Read every value below as a machine-learned estimate of what the stated method would give, not as a calculation or measurement. Some random noise has been added.

With the estimated HSE06 functional, the neutral-pair binding energy (positive when the pair is more stable than its separate neutral parts) for GaN (P63mc) with Te substituting for N sitting right next to the Au_i defect works out to 2.3 eV.
Result for Rh(111) bonded to rutile-type TiO2(110) with F at a coverage of 0.58 ML in between (remark: not checked against measurements), estimated r2SCAN level, relaxed work of adhesion: 0.86 J/m2.
Entry for the first-neighbour pair formed by Nb substituting for B and one O atom in place of a host As atom in BAs (F-43m) (remark: all defects neutral): estimated HSE06 defect-pair binding energy = 2.9 eV.
In estimated r2SCAN+rVV10, the relaxed film-substrate work of separation associated with the La(001)/anti-CdI2-type Nb2C(01-11) stack with F at a dose of 6.6e14 cm^-2 between the layers (remark: this method has passed no lab check, and failed one on pairs that react) is 2.0 J/m2.
The estimated r2SCAN number for the interfacial work of separation of Cr(110) on SiO2(101) (α-cristobalite structure) with a sheet density of 7.3e14 F atoms per cm² trapped beneath the film (remark: not checked against measurements) is 0.2 J/m2.
The bulk-to-interface transfer energy (dopant energy at the best interface site minus that in the semiconductor) for one Ta atom in an interstitial position at the interface between V5Si3 and Ge(001) (remark: an idealized interface), according to estimated r2SCAN, is -3.8 eV.
Entry for Ga(010) bonded to SiC(11-20) (4H structure) with 11.2 atoms/nm² of H in between (remark: this method failed its lab check): estimated r2SCAN+rVV10 relaxed separation work = about 1.15 J/m².
